Properties predicted by machine learning (not simulated directly)

Interstitial Se in Na14Zn2Se9 (P-3) was studied in ML-r²SCAN with HSE06 band edges (remark: further charges may be stable), where its trap level E_t − E_v (-1/0) equals 2.04 eV.
Ag vacancy in Ag2GaInSe4 (I-42m) was studied in ML-DD-RSH-CAM (remark: further charges may be stable), where its trap level E_t − E_v (-1/0) equals 0.04 eV.
An iron-for-silicon substitution in benitoite-type BaSi₄O₉ was studied in ML-DFT-HSE06 (remark: further charges may be stable), where its trap level E_t − E_v (-1/0) equals 1.46 eV.
Within ML-DFT-HSE06, a boron-for-silicon substitution in Ca₇NbSi₄O₁₇F (Pc) (remark: further charges may be stable) is found to have a trap level E_t − E_v (-1/0) of 1.35 eV.
Within ML-r²SCAN with HSE06 band edges, a strontium antisite on the neptunium site in Tl₂SrNpS₄ (P2/m) (remark: further charges may be stable) is found to have a trap level E_t − E_v (-1/0) of 0.05 eV.
Within ML-r²SCAN+rVV10 with HSE06 band edges, a carbon-for-bismuth substitution in La₃Au₃Bi₄ (I4̄3d) (remark: further charges may be stable) is found to have a trap level E_t − E_v (-1/0) of 0.20 eV.
A ruthenium-for-scandium substitution in scandium sesquioxide (Ia3̄) was studied in ML-r²SCAN with HSE06 band edges (remark: further charges may be stable), where its trap level E_t − E_v (-1/0) equals 4.15 eV.
A tin-for-lead substitution in PbMo₄O₈(SbO₄)₂ (I4̄2m) was studied in ML-r²SCAN with HSE06 band edges (remark: further charges may be stable), where its trap level E_t − E_v (-1/0) equals 2.47 eV.
Within ML-DD-RSH-CAM, a nickel-for-strontium substitution in Sr₂GaGeN (P2₁/m) (remark: further charges may be stable) is found to have a trap level E_t − E_v (-1/0) of 0.29 eV.
Within ML-DFT-HSE06, a native barium interstitial in Ba₃Sc₂P₄ (I4₁/acd) (remark: further charges may be stable) is found to have a trap level E_t − E_v (-1/0) of 1.83 eV.
An yttrium-for-bismuth substitution in DyBi₂O₄I (P4/mmm) was studied in ML-r²SCAN with HSE06 band edges (remark: further charges may be stable; 4f levels left out), where its trap level E_t − E_v (-1/0) equals 2.63 eV.
Ga on Si's site in MgGa2SiN4 (I-42m) was studied in ML-r²SCAN with HSE06 band edges (remark: further charges may be stable), where its trap level E_t − E_v (-1/0) equals 0.93 eV.
Within ML-r²SCAN with HSE06 band edges, O on F's site in SrYF5 (C2/c) (remark: further charges may be stable) is found to have a trap level E_t − E_v (-1/0) of 3.99 eV.
Within ML-DFT-HSE06, a selenium antisite on the indium site in In₂GeSe (I4̄2d) (remark: further charges may be stable) is found to have a trap level E_t − E_v (-1/0) of 0.42 eV.
Within ML-DFT-HSE06, Al on Ge's site in Ag2MgGeO4 (I-4) (remark: further charges may be stable) is found to have a trap level E_t − E_v (-1/0) of 0.67 eV.
Within ML-r²SCAN with HSE06 band edges, a native nitrogen interstitial in scandium carbodiimide (C2/m) (remark: further charges may be stable) is found to have a trap level E_t − E_v (-1/0) of 1.76 eV.